ML estimates for known or invented materials (not calculations):

At the ML-HSE06 hybrid DFT level, Sn3Te2S10 in P1 shows an estimated band gap of 1.97 eV.

At the ML-HSE06 hybrid DFT level, Ac4CoO8 in C2/c shows an estimated band gap of 2.48 eV.

At the ML-HSE06 hybrid DFT level, LaPuO2Br2 in P2_1/m shows an estimated band gap of 2.91 eV.

At the ML-HSE06 hybrid DFT level, NaSr3PaO6 in P4mm shows an estimated band gap of 5.19 eV.

According to ML-HSE06 hybrid DFT, La3TcO8 in C2 has an estimated band gap of 2.29 eV.

According to an ML model of an optimally tuned hybrid with spin-orbit coupling, B16Sb8P7N in Pmc21 has an estimated band gap of 1.21 eV.

According to ML-HSE06 hybrid DFT, Sr3Sb4O9 in Pna2_1 has an estimated band gap of 3.31 eV.

According to ML-HSE06 hybrid DFT, K2ZnPtO4 in P2/m has an estimated band gap of 2.74 eV.

According to ML-HSE06 hybrid DFT, CuFe7Si4O16 in Pc has an estimated band gap of 1.53 eV.

At the ML-HSE06 hybrid DFT level, Ag2CdGeTe4 in Pc shows an estimated band gap of 1.01 eV.

At the ML-HSE06 hybrid DFT level, Th8Zr4Zn3Ge2P in Immm shows an estimated band gap of 0.00 eV.

According to ML-HSEsol, BiSb2C3O9 in C2/m has an estimated band gap of 1.76 eV.